Values estimated by a neural network for known or invented materials (not calculations).

Calculations on a Tl (0001)/orthorhombic perovskite-structured LaScO<sub>3</sub> (010) stack with ML-r²SCAN+rVV10 with HSE06 band edges yield a Schottky barrier Φ<sub>n</sub> of 2.6 eV.